Predictions of a model fitted to DFT for real and hypothetical materials

With ML-r2SCAN meta-GGA, we obtain for CaY3ScZn5 in P4/mmm a resistivity–mean free path product along the worst axis of 17.3 ×10⁻¹⁶ Ω m².
Calculations on P2AlN in Cmcm with ML-r2SCAN meta-GGA yield a resistivity–mean free path product along the worst axis of 250 ×10⁻¹⁶ Ω m².